Surrogate-model predictions

compound; symmetry; system; method; remark; result
elemental silicon-I; -; nitrogen–lithium complex (Nᵢ–Liᵢ); ML-estimated HSE06; -; pairing energy (> 0 is attractive) for Liᵢ⁺ + Nᵢ⁻ -> (Liᵢ–Nᵢ)⁰ 1.37 eV
4H-carborundum; -; lithium–sulfur complex (Liᵢ–S_C); estimated HSE06; shallow levels aren't counted; (+/3+) thermodynamic transition level below the conduction band edge 1.44 eV
monoclinic HfO2; P21/c; Ni on Hf's site next to Y on Hf's site; ML-HSE06; -; pairing energy (> 0 is attractive) for Ni_Hf⁺ + Y_Hf⁻ -> (Ni_Hf–Y_Hf)⁰ 0.69 eV
baddeleyite (zirconium oxide); -; zirconium–fluorine complex (Zrᵢ–F_O); ML-estimated HSE06; -; pairing energy (> 0 is attractive) for Fermi level in the middle of the gap -0.68 eV
corundum (aluminium oxide); -; aluminum divacancy (VAl–VAl); ML-predicted HSE06; -; pairing energy (> 0 is attractive) for V_Al⁺ + V_Al⁺ -> (V_Al–V_Al)²⁺ 0.97 eV
wurtzite GaN; P63mc; Fe on Ga's site next to W on Ga's site; estimated HSE06; -; pairing energy (> 0 is attractive) for Fe_Ga⁻ + W_Ga⁺ -> (Fe_Ga–W_Ga)⁰ 0.73 eV
wurtzite aluminium nitride; P6₃mc, No. 186; strontium–hafnium complex (SrAl–HfAl); ML-predicted HSE06; shallow levels aren't counted; (+/2+) thermodynamic transition level above the valence band edge 0.37 eV
sinoite (disilicon dinitride oxide); -; sodium–carbon complex (Naᵢ–C_N); ML-predicted HSE06; -; pairing energy (> 0 is attractive) for C_N⁻ + Naᵢ⁺ -> (C_N–Naᵢ)⁰ 1.19 eV
wurtzite zinc monoxide; -; zinc–nickel complex (Znᵢ–Niᵢ); ML-HSE06; shallow levels aren't counted; (+/2+) thermodynamic transition level above the valence band edge 2.34 eV
hafnium zirconate (HfZrO₄); Pc, No. 7; iodine interstitial migration, ordered ferroelectric, 1- charge state; surrogate r2SCAN; -; migration barrier 1.1 eV
alpha-germanium; -; tellurium–sulfur complex (TeGe–SGe); ML-predicted HSE06; -; pairing energy (> 0 is attractive) for S_Ge⁰ + Te_Ge²⁺ + 2 e⁻ -> (S_Ge–Te_Ge)⁰ 1.67 eV
β-trisilicon tetranitride; P6₃/m, No. 176; sodium–magnesium complex (NaSi–MgSi); estimated HSE06; -; pairing energy (> 0 is attractive) for neutral pair from neutral constituents 1.97 eV